K3MnRh3Se8 (space group No. 166) by ML-r²SCAN shifted to the HSE06 gap -> onset of direct absorption at 1 per μm 1.2 eV
BaMg3O4 (space group No. 194) by ML-r²SCAN shifted to the HSE06 gap -> onset of direct absorption at 1 per μm 4.8 eV
CsRb2EuCl5 (space group No. 71) by ML-r²SCAN+rVV10 shifted to the HSE06 gap -> onset of direct absorption at 1 per μm 3.2 eV
NaRaH3 (space group No. 221) by ML-r²SCAN shifted to the HSE06 gap -> onset of direct absorption at 1 per μm 4.1 eV
Hf2Ga4TeF18 (space group No. 4) by ML-r²SCAN+rVV10 shifted to the HSE06 gap -> onset of direct absorption at 1 per μm 4.7 eV
Cs2NbI4Cl2 (space group No. 2) by ML-r²SCAN+rVV10 shifted to the HSE06 gap -> onset of direct absorption at 1 per μm 2.0 eV
Mg2Sn2P2HBr (space group No. 12) by ML-r²SCAN+rVV10 shifted to the HSE06 gap -> onset of direct absorption at 1 per μm 1.9 eV
Ga2(BF4)F (space group No. 8) by ML-r²SCAN+rVV10 shifted to the HSE06 gap -> onset of direct absorption at 1 per μm 2.9 eV
BaLi2ZrS4 (space group I222) by ML-r²SCAN shifted to the HSE06 gap -> onset of direct absorption at 1 per μm 3.4 eV
Hf12H14N10O (space group No. 2) by ML-r²SCAN+rVV10 shifted to the HSE06 gap -> onset of direct absorption at 1 per μm 1.9 eV
CsK2AgCl4 (space group Cmcm) by ML-r²SCAN+rVV10 shifted to the HSE06 gap -> onset of direct absorption at 1 per μm 4.9 eV
Rb2LaYTe4 (space group No. 10) by ML-r²SCAN shifted to the HSE06 gap + spin-orbit coupling -> onset of direct absorption at 1 per μm 2.5 eV